Estimates for ideal, clean interfaces

Formula & Theory & Remark & Work of separation per unit area [J/m²] \\
\hline
Al(110) grown on CaWO4(101) & ML-r2SCAN+rVV10 & this method failed a lab check: work of separation & 0.64 \\
zinc-blende BN(100) grown on ZrOS(100) & ML-r2SCAN+rVV10 & - & 2.63 \\
Cmcm ScGe(111) on I4/m Ti4O5(100) & ML-r2SCAN+rVV10 & - & 2.06 \\
Fm-3m Co(110) on F-43m InAs(110) & ML-r2SCAN+rVV10 & this method failed a lab check: work of separation & 2.38 \\